Values estimated by a neural network for possibly hypothetical materials:

Crystal, Symmetry, Theory, Result
Ni1 Rh1 Zn5, P4/mmm, ML-DFT-r2SCAN, unscreened plasma frequency 6.29 eV
MnCuZn, P63/mmc, ML-DFT-r2SCAN, unscreened plasma frequency 5.90 eV
C2 Hf1 Zr1, R-3m, ML-DFT-r2SCAN, unscreened plasma frequency 3.51 eV
Ag1 Co4 Cu1 Se16 Tb2, Pmm2, ML-DFT-r2SCAN, unscreened plasma frequency 2.04 eV
Mg3VRh4, P4/mmm, ML-DFT-r2SCAN, unscreened plasma frequency 3.62 eV
Y3AlIn2AgAu2, P-62m, ML-DFT-r2SCAN, unscreened plasma frequency 3.38 eV
Hf3 Mg9 Sc5 Sn3 Sr3, P3m1, ML-DFT-r2SCAN, unscreened plasma frequency 2.00 eV
Ir2 Zr1, Cmcm, "ML-r2SCAN, from the Fermi surface", average unscreened plasma frequency 4.34 eV
Ag1 Al1 Au1 Cu1 V2, P4/nmm, ML-DFT-r2SCAN, unscreened plasma frequency 3.69 eV
Al3 Ba2 Ir1, R-3m, ML-DFT-r2SCAN, unscreened plasma frequency 4.02 eV
SrCoNiSbAs, C2/m, ML-DFT-r2SCAN, unscreened plasma frequency 2.87 eV
Y2Ru2Si2C, C2/m, ML-DFT-r2SCAN, unscreened plasma frequency 3.14 eV
Co1 La1 Pd1 Zn1, R3m, ML-DFT-r2SCAN, unscreened plasma frequency 3.34 eV
Ag1 Ga5 Rh6, Immm, ML-DFT-r2SCAN, unscreened plasma frequency 4.65 eV
LaScAg2, P4/mmm, ML-DFT-r2SCAN, unscreened plasma frequency 4.43 eV
La6Sc3SbSe2, C2/m, ML-r2SCAN+rVV10, unscreened plasma frequency 1.79 eV